# Properties predicted by machine learning for materials that may not exist (not calculations)

RbZnP3O9 (R32) by ML-r²SCAN => heat of formation -2.3 eV per atom
MnSc$_{2}$VTe$_{6}$ (#146) by ML-HSE => estimated band gap 0.0 eV
CeSc$_{7}$In$_{2}$S$_{15}$(01$\bar{1}$5) (#146), from the bulk band edges by ML-r²SCAN => IP 5.1 eV
HfPt$_{5}$Be (#11) by ML-r²SCAN (remark: without LO-TO splitting) => highest phonon wavenumber at q = 0 (without LO–TO splitting) 451 1/cm